Estimates for ideal, clean interfaces

Im-3m V(110) on Fm-3m NiSi2(111) was studied in estimated r2SCAN+rVV10, where its work of separation per unit area equals 3.92 J m⁻².
hexagonal La₁₀Si₈O₃(101̄0) grown on tetragonal PdHg(110) was studied in estimated r2SCAN+rVV10, where its work of separation per unit area equals 2.05 J m⁻².
Within estimated r2SCAN+rVV10, hexagonal VB₂(101̄1) grown on cubic Rh(110) is found to have a work of separation per unit area of 4.44 J m⁻².
Within estimated r2SCAN+rVV10, monoclinic ZnWO₄(010) grown on cubic NaH(100) is found to have a work of separation per unit area of 0.82 J m⁻².
Pmmn Ag3Sn(001) on I4/mmm SrGa4(112) was studied in estimated r2SCAN+rVV10, where its work of separation per unit area equals 1.3 J m⁻².
Within estimated r2SCAN+rVV10, Pnma PtSi(101) on Cmcm NbB(111) is found to have a work of separation per unit area of 3.62 J m⁻².
Within estimated r2SCAN+rVV10, hexagonal TaSi₂(0001) grown on tetragonal LaCuOS(102) (remark: this method failed a lab check: work of separation) is found to have a work of separation per unit area of 1.68 J m⁻².
Within estimated r2SCAN+rVV10, cubic Rh(100) grown on hexagonal MnAs(101̄0) is found to have a work of separation per unit area of 3.32 J m⁻².
Within estimated r2SCAN+rVV10, S-terminated Ti₂SC(0001) (211 MAX type) with an Y(0001) overlayer (remark: this method has passed no lab check, and failed one on pairs that react) is found to have an interface separation energy of 3.51 J m⁻².
Within estimated r2SCAN+rVV10, tetragonal Sn(100) grown on cubic LaSb(100) is found to have a work of separation per unit area of 1 J m⁻².
orthorhombic GaO₂H(100) grown on cubic SrS(100) was studied in estimated r2SCAN+rVV10, where its work of separation per unit area equals 0.56 J m⁻².
Within estimated r2SCAN+rVV10, orthorhombic LaYO₃(110) grown on cubic GeTe(110) is found to have a work of separation per unit area of 0.7 J m⁻².
Within estimated r2SCAN+rVV10, cubic RuSi(100) grown on orthorhombic SrGd₂O₄(001) is found to have a work of separation per unit area of 1.48 J m⁻².
R-3m Ti8C5(01-12) on Im-3m Fe(100) was studied in estimated r2SCAN+rVV10, where its work of separation per unit area equals 3.45 J m⁻².
ZrO₂(101) (tetragonal zirconia structure) with a Ga(010) overlayer was studied in estimated r2SCAN+rVV10 (remark: this method failed a lab check: a work of adhesion's change between two substrates), where its interface separation energy equals 0.63 J m⁻².
Within estimated r2SCAN+rVV10, orthorhombic SiB₃(100) grown on cubic KZnF₃(100) is found to have a work of separation per unit area of 1.97 J m⁻².
hexagonal Zr₅Al₃C(101̄0) grown on tetragonal TlInTe₂(110) was studied in estimated r2SCAN+rVV10 (remark: this method failed a lab check: work of separation), where its work of separation per unit area equals 1.86 J m⁻².
cubic TiRe(110) grown on tetragonal PbF₄(001) was studied in estimated r2SCAN+rVV10 (remark: this method failed a lab check: work of separation), where its work of separation per unit area equals 5.89 J m⁻².
Within estimated r2SCAN+rVV10, hexagonal MoP(0001) grown on cubic BaSnO₃(100) (remark: this method failed a lab check: work of separation) is found to have a work of separation per unit area of 3.28 J m⁻².
Within estimated r2SCAN+rVV10, orthorhombic BaAg₂(112) grown on cubic Cu(100) is found to have a work of separation per unit area of 2.08 J m⁻².
Within estimated r2SCAN+rVV10, tetragonal CaMoO₄(001) grown on orthorhombic NaMgF₃(010) is found to have a work of separation per unit area of 1.26 J m⁻².
cubic Ti₂C(100) grown on cubic Pb(111) was studied in estimated r2SCAN+rVV10, where its work of separation per unit area equals 1.85 J m⁻².
Within estimated r2SCAN+rVV10, GaPO₄(011̄2) (berlinite type) with a Ga(010) overlayer (remark: this method failed a lab check: a work of adhesion's change between two substrates) is found to have an interface separation energy of 1.08 J m⁻².
rhombohedral Sb(011̄5) grown on hexagonal Ru(0001) was studied in estimated r2SCAN+rVV10, where its work of separation per unit area equals 2.44 J m⁻².
Within estimated r2SCAN+rVV10, orthorhombic MgSiN₂(010) grown on orthorhombic GdAlO₃(100) is found to have a work of separation per unit area of 2.12 J m⁻².
Within estimated r2SCAN+rVV10, tetragonal W₂B(101) grown on cubic CoSi₂(110) is found to have a work of separation per unit area of 4.45 J m⁻².
Within estimated r2SCAN+rVV10, Fm-3m La(110) on Fddd TiSi2(010) is found to have a work of separation per unit area of 2.8 J m⁻².
Within estimated r2SCAN+rVV10, tetragonal NbIr(110) grown on hexagonal Si₃N₄(101̄0) (remark: this method failed a lab check: work of separation) is found to have a work of separation per unit area of 3.5 J m⁻².
Within estimated r2SCAN+rVV10, hexagonal BN(0001) grown on monoclinic PbTi₃O₇(001) is found to have a work of separation per unit area of 0.36 J m⁻².
Na(110) on C-ended Ti3AlC(111) (antiperovskite structure) was studied in estimated r2SCAN+rVV10 (remark: this method has passed no lab check, and failed one on pairs that react), where its interface separation energy equals 1.48 J m⁻².
Within estimated r2SCAN+rVV10, Fm-3m Ir(111) on P-3m1 Pr2O3(0001) (remark: this method failed a lab check: work of separation) is found to have a work of separation per unit area of 1.85 J m⁻².
rhombohedral PtCoO₂(0001) grown on orthorhombic MgNb₂O₆(010) was studied in estimated r2SCAN+rVV10 (remark: this method failed a lab check: work of separation), where its work of separation per unit area equals 2.6 J m⁻².